# Predictions of a model fitted to DFT for possibly hypothetical materials (not calculations)

ML-r2SCAN run on Ba10TaIn4N10 [Pm] (remark: probably metallic, and in good metals electrons carry most of the heat) finished: theoretical minimum κ_L = 0.480 W/(m·K)
ML-r2SCAN run on Al8CoCu7Ga8 [F-43m] (remark: probably metallic, and in good metals electrons carry most of the heat) finished: theoretical minimum κ_L = 1.00 W/(m·K)
ML-r2SCAN run on Cr12Ag3Te10S10 [Pm] (remark: probably metallic, and in good metals electrons carry most of the heat) finished: theoretical minimum κ_L = 0.562 W/(m·K)
ML-r2SCAN run on C6MoTa5 [C2/m] (remark: probably metallic, and in good metals electrons carry most of the heat) finished: theoretical minimum κ_L = 1.68 W/(m·K)
ML-r2SCAN run on BaLaPt10 [Fm-3m] (remark: probably metallic, and in good metals electrons carry most of the heat) finished: theoretical minimum κ_L = 0.647 W/(m·K)
ML-r2SCAN run on Ti3CoGe2C [Fd-3m] (remark: probably metallic, and in good metals electrons carry most of the heat) finished: theoretical minimum κ_L = 1.57 W/(m·K)
ML-r2SCAN run on Al3CuPd4Y2 [P-4m2] (remark: probably metallic, and in good metals electrons carry most of the heat) finished: theoretical minimum κ_L = 0.675 W/(m·K)
ML-r2SCAN run on Ag4As2Ga3Sn [P-4m2] (remark: probably metallic, and in good metals electrons carry most of the heat) finished: theoretical minimum κ_L = 0.495 W/(m·K)
ML-r2SCAN run on NbSr5Ti2Zr4 [Pbam] (remark: probably metallic, and in good metals electrons carry most of the heat) finished: theoretical minimum κ_L = 0.420 W/(m·K)
ML-r2SCAN+rVV10 run on SnAs2O3 [P-3m1] finished: theoretical minimum κ_L = 0.568 W/(m·K)
ML-r2SCAN+rVV10 run on ordered RbMo0.5W1.5AsSe2S8 [C2/c] finished: theoretical minimum κ_L = 0.391 W/(m·K)
ML-r2SCAN run on CdGaO16Sc3Sr3 [P1] finished: theoretical minimum κ_L = 1.17 W/(m·K)
ML-r2SCAN run on Y2TiGa10 [I4/mmm] (remark: probably metallic, and in good metals electrons carry most of the heat) finished: theoretical minimum κ_L = 0.709 W/(m·K)
ML-r2SCAN run on Sc2PtAg5B2 [P4/mbm] (remark: probably metallic, and in good metals electrons carry most of the heat) finished: theoretical minimum κ_L = 0.767 W/(m·K)
ML-r2SCAN run on CoMo3Ni7Rh21 [Pm-3m] (remark: probably metallic, and in good metals electrons carry most of the heat) finished: theoretical minimum κ_L = 1.29 W/(m·K)
ML-r2SCAN run on Rh7Te [Fm-3m] (remark: probably metallic, and in good metals electrons carry most of the heat) finished: theoretical minimum κ_L = 1.13 W/(m·K)
ML-r2SCAN+rVV10 run on B5Bi2SSn2 [I4/m] (remark: probably metallic, and in good metals electrons carry most of the heat) finished: theoretical minimum κ_L = 0.612 W/(m·K)
ML-r2SCAN run on Ga4MgNi5 [P4/mmm] (remark: probably metallic, and in good metals electrons carry most of the heat) finished: theoretical minimum κ_L = 1.06 W/(m·K)
ML-r2SCAN run on Ca7MgOsV [P3m1] (remark: probably metallic, and in good metals electrons carry most of the heat) finished: theoretical minimum κ_L = 0.430 W/(m·K)
ML-r2SCAN run on ReZr22 [Fd-3m] (remark: probably metallic, and in good metals electrons carry most of the heat) finished: theoretical minimum κ_L = 0.626 W/(m·K)
ML-r2SCAN run on Li5ReO6 [C2/m] finished: theoretical minimum κ_L = 1.73 W/(m·K)
ML-r2SCAN run on AgPt6Ti [P4/mmm] (remark: probably metallic, and in good metals electrons carry most of the heat) finished: theoretical minimum κ_L = 0.783 W/(m·K)
ML-r2SCAN run on Ca3La2O16Zr5 [P1] finished: theoretical minimum κ_L = 1.49 W/(m·K)
ML-r2SCAN run on AsIrLaN [Cm] finished: theoretical minimum κ_L = 0.792 W/(m·K)